Predictions of a model fitted to DFT for possibly hypothetical materials (not simulated directly):

- Cu24P7S32I [Cm]: ML-r2SCANh enthalpy of formation -0.37 eV/atom